Every entry in this file is a machine-learned estimate of what the listed functional would return, not a calculated or measured result. Some random noise has been added.

In the case of the Ru(0001)/fluorite-type SrF2(111) interface after the addition of 7.0e14 Ti atoms per square centimetre (remark: not checked against measurements), the relaxed separation work from surrogate r2SCAN is about 1.18 J/m².
At the surrogate r2SCAN level, the separation energy per unit area (after relaxation, impurity kept on the side that minimizes the energy) for W(110)/ZnO(10-10) (wurtzite structure) with 5.0 atoms of H per square nanometre between film and substrate (remark: not checked against measurements) is 1.5 J/m².
In the case of the Sr vacancy as a nearest neighbour of the Be-on-Ti substitution in SrTiO3, the neutral-pair binding energy from surrogate HSE06 is -1.25 eV.
For reference, the surrogate HSE06 pair dissociation energy (energy needed to split the neutral pair into isolated neutral defects) for the Te_O substitutional defect and an extra Zr atom between lattice sites side by side in zircon, ZrSiO4 is 0.5 eV.
Applied to Nb at an interstitial site at the junction of BeAu and Si(111) (remark: an idealized interface), surrogate r2SCAN gives the interfacial segregation energy (energy at the preferred interface site, taking the semiconductor interior as zero) as -1.94 eV.
